NiSi(111) (Pnma) on top of BaAgSb(0001) (P63/mmc), lattice match 2 by ML-r2SCAN+rVV10 with HSE06 band edges (remark: this method failed a lab check) -> electron barrier 0.67 eV
AuSbSr4 in P4/mmm by ML-r2SCAN+rVV10 -> formation energy -0.77 eV per atom
In(001)/monolayer GeS by ML-r2SCAN+rVV10 with HSE06 band edges (remark: this method failed a lab check) -> electron barrier 0.85 eV
P63/mmc BN(0001) on Pm-3m Mg3NF3(100) by ML-r2SCAN+rVV10 (remark: this method failed a lab check) -> work of separation 0.41 J/m²
CuAl2(110) (I4/mcm) on top of InGaO3(0001) (P63/mmc) by ML-r2SCAN+rVV10 with HSE06 band edges (remark: this method failed a lab check) -> electron barrier -0.43 eV
As3BiO16Sc4 in P-4m2 by ML-r²SCAN -> formation energy -2.38 eV per atom
K2BaAs2W2O14 in Ima2 by ML-r²SCAN -> hole mass 7.0 m_e
BiO3Tm in Cmcm by ML-r²SCAN -> hole mass 1.48 m_e
Al8Ca9Co3Lu4 in P1 by ML-r²SCAN -> bulk modulus 42.5 GPa
Hf2O6Te in C2/c, missing Te atom by ML-HSE (remark: further charges may be stable) -> transition level above valence band (0/-1) 1.26 eV
Ag2Au2BeCl20Hf6 in P42nm by ML-r²SCAN -> estimated band gap 1.32 eV
a-Ge–As–Se (33 at.% Ge, 18 at.% As and 49 at.% Se) by ML-r2SCAN+rVV10 (remark: a learned potential made the glass) -> Young's modulus 23.8 GPa
Rh2SrZn9 in I41/amd, Rh_Sr + Sr_Rh antisite pair, charge: 0 by ML-r²SCAN -> energy to exchange two nearby atoms 2.99 eV
Cu11MoO20 in R-3m by ML-HSE -> electronic permittivity 11.8
Ca2Fe3S5 in Cmce by ML-r2SCAN+rVV10 -> electron effective mass 6.2 electron masses
CsInBr4 in P212121 by ML-r2SCAN+rVV10 -> electron effective mass 0.55 electron masses